This document contains no calculations or measurements, only machine-learned estimates of what each named method would give. Some random noise has been added.

In the case of the Zn-As pair (Zn(Si)–As(N)) in β-trisilicon tetranitride (P6_3/m), the Eb (neutral pair from neutral constituents, energy released on pairing) from ML-estimated HSE06 is 2.55 eV.
Within ML-estimated r2SCAN, the bulk-to-interface transfer energy (dopant energy at the best interface site minus that in the semiconductor) for the ZrGe2/SiGe(110) heterointerface hosting a single sodium interstitial (remark: an idealized interface) comes to -1.4 eV.
The ML-estimated HSE06 prediction for the E_bind for neutral defects (positive means attraction) of a substitutional Au impurity complexed with C in an interstitial position in silicon-I is 1.2 eV.
In this work, the impurity-modified work of separation for Cu(111) in contact with rutile-type TiO2(110) across an interface containing 3.9e14 atoms/cm² of boron (remark: this method failed a lab check: a work of adhesion's change between two substrates) at the ML-estimated r2SCAN+rVV10 level is 1.42 J/m².
With exchange and correlation described by ML-estimated HSE06, the binding energy E_b for neutral pair from neutral constituents (> 0 is attractive) for a nickel–copper defect pair (Ni_Ga–Cuᵢ) in alpha-GaN is 2.1 eV.
Based on ML-estimated r2SCAN, the dopant segregation energy (best interface site relative to the semiconductor interior, negative if the interface is preferred) for substitutional arsenic on the Si site at the interface of Si(110) with an overlayer of Ca (remark: an idealized interface) is estimated at -1.35 eV.
With ML-estimated HSE06, the pair binding energy for neutral pair from neutral constituents (isolated defects minus complex) for a Se dopant on an As site next to an interstitial F atom in B3 AlAs is about 2.25 eV.
Note on Rh(001) in contact with β-gallia-type Ga2O3(100) across an interface containing sulfur impurities at 2.8e14 cm⁻² (remark: not checked against measurements): relaxed separation work (lower of the values for leaving the impurity on the film or on the substrate) with ML-estimated r2SCAN is 0.1 J/m².
With the ML-estimated r2SCAN functional, the segregation energy (energy change on moving the dopant from inside the semiconductor to its most stable interface site) for the NbPtSi/Si(100) heterointerface hosting the Zn_i defect (remark: an idealized interface) works out to -1.90 eV.
In the ML-estimated HSE06 description of the Mo$_\text{i}$–As$_\text{O}$ center in monoclinic Ga$_2$O$_3$, the association energy for neutral pair from neutral constituents (positive = bound) is 2.6 eV.
In the case of the Be_Si substitutional defect at the boundary between Si(100) and a film of Hf (remark: an idealized interface), the segregation energy (negative when the best interface site is more stable than a site inside the semiconductor) from ML-estimated r2SCAN is -2.09 eV.
According to ML-estimated HSE06, the interstitial-to-cluster binding energy for the complex formed when fluorine at an interstitial site joins a vacancy decorated with three Bi on adjacent substitutional sites in diamond cubic Si (Fd-3m) (remark: all defects neutral) equals 2.2 eV.
In the ML-estimated r2SCAN description of Pd(001) on SrMoO3(110) with 6.8e14 atoms/cm² of oxygen trapped beneath the film (remark: not checked against measurements), the interfacial work of separation is about 0.5 J/m².
As for the Bi-Ag pair (Bi_O–Ag_i) in magnesium oxide, the binding energy (positive if they attract) (between neutral defects) with ML-estimated HSE06 comes out at 5.4 eV.
The ML-estimated HSE06 functional places the binding energy (positive if they attract) (between neutral defects) for an aluminum–carbon defect pair (Al_Ce–C_i) in ceria (cerium(IV) oxide) at 3.1 eV.
The ML-estimated r2SCAN+rVV10 value of the work of separation for an overlayer of Ta(110) on TiAl-terminated Ti3AlN(001) with a sheet density of 8.9e14 fluorine atoms per cm² at the buried interface (remark: this method has passed no lab check, and failed one on pairs that react) is 1.5 J/m².
